Formula; Symmetry; Case; Method; Remark; Result
non-crystalline SiNH (atomic ratio Si:N:H = 80:12:8, mass density 2.334 g cm⁻³); -; -; ML-r2SCAN+rVV10; a learned potential made the glass; formation energy 0.04 eV/atom
(0001)-oriented Li3Zn3Sn surface; P63/m; -; ML-r2SCAN+rVV10; -; work function 3.74 eV
BaLaAlTiO6; P-1; -; ML-r2SCAN+U; -; formation energy -3.53 eV per atom
K2LiRhH6; Fm-3m; -; ML-DFT (r2SCAN); -; shear modulus 19.9 GPa
1L PbI2 supported on Cu(100); -; -; ML-r2SCAN+rVV10; -; unrelaxed work of separation 0.48 J/m²
Ti2NiPd5; Pbam; -; ML-DFT (r2SCAN); -; plasma frequency 2.26 eV
HfTi3SnSb3Ir2Pt2; P-43m; -; ML-DFT (r2SCAN); -; bulk modulus 155 GPa
PdNF; P-1; -; ML-r2SCAN+rVV10; -; plasma frequency 1.84 eV
La(MoO4)Cl; P21/c; at 300 K; ML-DFT (r2SCAN); -; isotopically pure lattice thermal conductivity 1.27 W/(m K)
SrAg2Zn; Cmcm; -; ML-DFT (r2SCAN); -; bulk modulus 49.3 GPa
(101)-oriented KHf2SbS6 surface; C2/m; -; ML-DFT (r2SCAN); -; ionization potential 5.59 eV
SrY2O4; Fd-3m; N_O center, at the defect's most favorable μ limit; ML-r2SCAN with HSE06 band edges; further charges may be stable; formation energy with Fermi level in mid gap 1.82 eV
amorphous Al0.8B0.2O1.5–1L WSe2 interface; -; -; ML-r2SCAN with hybrid band edges; "a learned potential made the glass; this method failed a lab check"; electron barrier 1.57 eV
Pr2O3; P-3m1; Ga on Pr's site; ML-DFT (r2SCAN); "further charges may be stable; 4f levels left out"; transition level above valence band (0/-1) 4.16 eV
Gd3LaO6; R-3; -; ML-DFT (r2SCAN); -; mean linear thermal expansion at 300 K 6.8 ppm/K
Tb2CdS4; Pnma; V_S center, at the defect's most favorable μ limit; ML-r2SCAN with HSE06 band edges; further charges may be stable; formation energy with Fermi level in mid gap 1.52 eV